Estimates for ideal, clean interfaces

{"formula": "trigonal CaMg2N2 (0001) grown on hexagonal MoTe2 (0001)", "xc": "ML-r2SCAN+rVV10", "work of separation [J/m²]": 0.56}
{"formula": "hexagonal MnAs (10-10) grown on cubic ZrB12 (100)", "xc": "ML-r2SCAN+rVV10", "work of separation [J/m²]": 2}
{"formula": "rhombohedral Ni3S2 (01-12) grown on orthorhombic ScAlO3 (100)", "xc": "ML-r2SCAN+rVV10", "remark": "this method failed a lab check: work of separation", "work of separation [J/m²]": 0.96}
{"formula": "Re (0001)/Ca-terminated orthorhombic perovskite-type CaZrO3 (010) stack", "xc": "ML-r2SCAN+rVV10", "remark": "this method failed a lab check: a work of adhesion's change between two substrates", "work of separation [J/m²]": 1.13}
{"formula": "cubic DyH2 (110) grown on cubic Yb (110)", "xc": "ML-r2SCAN+rVV10", "work of separation [J/m²]": 1.72}
{"formula": "cubic TaC (100) grown on Chevrel-phase Mo3Te4 (01-12)", "xc": "ML-r2SCAN+rVV10", "work of separation [J/m²]": 0.76}
{"formula": "P-3m1 Co2AlSi2(0001) on Cmcm Hf3AlN(010)", "xc": "ML-r2SCAN+rVV10", "work of separation [J/m²]": 4.19}
{"formula": "P-3m1 Sb2Te(0001) on I4/mmm NbGa3(001)", "xc": "ML-r2SCAN+rVV10", "work of separation [J/m²]": 1.29}
{"formula": "cubic Fe (110) grown on rhombohedral CuInO2 (01-12)", "xc": "ML-r2SCAN+rVV10", "remark": "this method failed a lab check: work of separation", "work of separation [J/m²]": 2.15}
{"formula": "cubic BaO (100) grown on perovskite YScO3 (001)", "xc": "ML-r2SCAN+rVV10", "work of separation [J/m²]": 0.9}
{"formula": "CsCl-type HoHg (110) grown on cubic TiC (100)", "xc": "ML-r2SCAN+rVV10", "work of separation [J/m²]": 2.3}
{"formula": "AlB2-type YSi2 (10-10) grown on tetragonal ZrAl3 (001)", "xc": "ML-r2SCAN+rVV10", "work of separation [J/m²]": 3.05}
{"formula": "orthorhombic Cr3C2 (101) grown on hexagonal V2AlC (10-10)", "xc": "ML-r2SCAN+rVV10", "work of separation [J/m²]": 4.81}
{"formula": "cubic ZrRu (110) grown on TiSi2 (001) [Cmcm]", "xc": "ML-r2SCAN+rVV10", "work of separation [J/m²]": 3.6}
{"formula": "tetragonal Co2B (110) grown on tetragonal Hf2Si (211)", "xc": "ML-r2SCAN+rVV10", "work of separation [J/m²]": 4.76}
{"formula": "Pm-3n Nb3Ge(111) on P-3m1 SrZn2P2(0001)", "xc": "ML-r2SCAN+rVV10", "remark": "this method failed a lab check: work of separation", "work of separation [J/m²]": 2.84}
{"formula": "rock-salt ThP (100) grown on hexagonal NbN (10-10)", "xc": "ML-r2SCAN+rVV10", "work of separation [J/m²]": 1.88}
{"formula": "tetragonal WSi2 (001) grown on pyrite-type CuS2 (110)", "xc": "ML-r2SCAN+rVV10", "work of separation [J/m²]": 1.84}
{"formula": "NiAs-type RhTe (10-10) grown on hexagonal MoS2 (0001)", "xc": "ML-r2SCAN+rVV10", "remark": "this method failed a lab check: work of separation", "work of separation [J/m²]": 0.3}
{"formula": "proustite Ag3AsS3 (11-20) grown on chalcopyrite CuAlTe2 (001)", "xc": "ML-r2SCAN+rVV10", "work of separation [J/m²]": 0.54}
{"formula": "Fm-3m Ar(100) on Fm-3m CeO2(110)", "xc": "ML-r2SCAN+rVV10", "work of separation [J/m²]": 0.17}
{"formula": "hexagonal Hf5Ge3 (0001) grown on paraelectric BaAl2O4 (0001)", "xc": "ML-r2SCAN+rVV10", "remark": "this method failed a lab check: work of separation", "work of separation [J/m²]": 1.87}
{"formula": "orthorhombic NbB (010) grown on rhombohedral RbPrSe2 (10-14)", "xc": "ML-r2SCAN+rVV10", "remark": "this method failed a lab check: work of separation", "work of separation [J/m²]": 1.49}
{"formula": "rock-salt LaBi (100) grown on orthorhombic Na2PtO2 (001)", "xc": "ML-r2SCAN+rVV10", "remark": "this method failed a lab check: work of separation", "work of separation [J/m²]": 0.99}